Calculated results with some random noise added

Crystal & Space group & Case & Method & Remark & Result \\
\hline
HfZrO4 & Pc & complex of an yttrium atom occupying a hafnium site and a vacant oxygen site, an ordered alloy & approximate HSE06 & - & transition level above valence band (+1/0) 3.73 eV \\
diamond & - & S atom occupying a C site & approximate HSE06 & - & 0/-1 thermodynamic level (from VBM) 5.3 eV \\
bulk 2H-MoS2 & - & complex of a C_S substitution and a F_S substitution & approximate HSE06 & at or just beyond a band edge in HSE06 & ε(+1/0) above the valence band maximum -0.8 eV \\
bixbyite Y2O3 & - & germanium in place of one yttrium atom paired with zirconium in place of one yttrium atom & approximate HSE06 & - & location of ε(+2/0) above the valence band edge 3.27 eV \\
silicon & - & substitutional In on the Si site immediately neighbouring the B_Si substitutional defect & approximate HSE06 & - & (0/-1) level measured from the valence band maximum 0.01 eV \\
zinc-blende GaP & - & O occupying one P site paired with the V_P defect at nearest-neighbour distance & approximate HSE06 & the host may rearrange around O_P–v_P(+2); the host may rearrange around O_P–v_P(0); O_P–v_P can rearrange into a lower defect & +2/0 level relative to the VBM 0.65 eV \\
ZnTe & F-43m & nearest-neighbour pair of a single Te vacancy and substitutional N on the Te site & approximate HSE06 & the host may rearrange around N_Te–v_Te(-1); N_Te–v_Te can rearrange into a lower defect & energy of the +1/-1 transition above the valence band top 1.22 eV \\
α-quartz SiO2 & - & B on Si's site & approximate HSE06 & - & E(0/-1) − E_VBM 1.25 eV \\
rock-salt MgO & - & extra H atom between lattice sites paired with one Ti atom in place of a host Mg atom at nearest-neighbour distance & approximate HSE06 & - & ε(+2/+1) − E_V 3.62 eV \\
cubic CaF2 & - & Y on Ca's site next to Y on Ca's site & approximate HSE06 & the host may rearrange around Y_Ca–Y_Ca(-1); the host may rearrange around Y_Ca–Y_Ca(-2) & transition level for -1/-2 relative to the VBM 9.82 eV \\
bixbyite In2O3 & Ia-3 & vacancy on the indium site & approximate HSE06 & - & transition level above valence band (0/-3) 1.74 eV \\
wurtzite GaN & - & Ca substituting for Ga paired with an extra, interstitial F atom & approximate HSE06 & Ca_Ga–F_i(+1) can rearrange into a lower defect; Ca_Ga–F_i(0) can rearrange into a lower defect; Ca_Ga–F_i can rearrange into a lower defect & transition level above valence band (+1/0) 0.04 eV \\
monoclinic HfO2 & - & C on O's site next to Y on Hf's site & approximate HSE06 & - & location of ε(+2/0) above the valence band edge 3.3 eV \\
α-quartz GeO2 & - & Y-on-Ge substitution with substitutional N on the O site as its nearest neighbour & approximate HSE06 & N_O–Y_Ge(+3) can rearrange into a lower defect; N_O–Y_Ge(+3) may not be converged; N_O–Y_Ge can rearrange into a lower defect; the host may rearrange around N_O–Y_Ge(+2); a lower state of N_O–Y_Ge(+3) may be missing & +3/+2 ionization level above the VBM 0.2 eV \\
α-Al2O3 & R-3c & nearest-neighbour pair of substitutional C on the Al site and C at a site normally held by O & approximate HSE06 & C_Al–C_O(+5) may not be converged; the host may rearrange around C_Al–C_O(+4); the host may rearrange around C_Al–C_O(+5); a level of C_Al–C_O may be missing & position of the +5/+4 level above the VBM 0.31 eV \\
rhombohedral LaAlO3 & R-3c & substitutional Ca on the La site with Ca on the La sublattice as its nearest neighbour & approximate HSE06 & - & -1/-2 thermodynamic level (from VBM) 0.52 eV \\
bixbyite Sc2O3 & - & vacancy of O next to a vacancy of Sc & approximate HSE06 & - & -1/-2 charge-state transition energy above the VBM 4.33 eV \\
2H-WS2 & P63/mmc & nearest-neighbour configuration of the Cl_S substitutional defect and O occupying one S site & approximate HSE06 & - & thermodynamic charge transition level (+1/0) from the valence band 0.95 eV \\
bulk 2H-WSe2 & - & nearest-neighbor pair of a V_W vacancy and a nitrogen atom occupying a selenium site & approximate HSE06 & - & -2/-3 level relative to the VBM 1.26 eV \\
β-Si3N4 & P63/m & C on the N sublattice with Ge at a site normally held by Si as its nearest neighbour & approximate HSE06 & some electrons of C_N–Ge_Si(-3) may be the host's own & energy of the -1/-3 transition above the valence band top 5.06 eV \\
wurtzite BeO & P63mc & complex of substitutional B on the Be sublattice and a V_Be vacancy & approximate HSE06 & - & +2/+1 level, VBM-referenced 0.28 eV \\